Surrogate-model predictions

With ML-predicted r²SCAN+rVV10, we obtain for a CaCN2(01-12) (R-3m)/Ba2ZnBi2(011) (Ibam) junction a work of separation of 0.4 J/m².
With ML-predicted r²SCAN+rVV10, we obtain for an YSi(010) (Cmcm)/NbO(110) (Pm-3m) junction a work of separation of 1.99 J/m².
Calculations on Fm-3m RaF2(111) on P63/mmc BN(0001) with ML-predicted r²SCAN+rVV10 yield a work of separation of 0.65 J/m².
Calculations on a HfN(100) (Fm-3m)/Ti3Al(10-10) (P63/mmc) junction with ML-predicted r²SCAN+rVV10 yield a work of separation of 3.11 J/m².
With ML-predicted r²SCAN+rVV10, we obtain for an Y2O3(110) (Ia-3)/Lu2WO6(001) (P2/c) junction a work of separation of 2.67 J/m².
With ML-predicted r²SCAN+rVV10, we obtain for a PrHg(110) (Pm-3m)/Mo2GaC(0001) (P63/mmc) junction a work of separation of 3.19 J/m².
Calculations on a Th(110) (Fm-3m)/Sr2NI(10-14) (R-3m) junction with ML-predicted r²SCAN+rVV10 (remark: this method failed a lab check: work of separation) yield a work of separation of 1.11 J/m².
With ML-predicted r²SCAN+rVV10, we obtain for Pm-3m SrMg(100) on C2/m AlNbO4(001) (remark: this method failed a lab check: work of separation) a work of separation of 0.97 J/m².